Compound	Space group	Case	Method	Phonon thermal conductivity of the isotopically pure crystal [W/m-K]
Li₂GdAlNb₂₀O₃₂	P1	300 K	ML-DFT-r2SCAN	6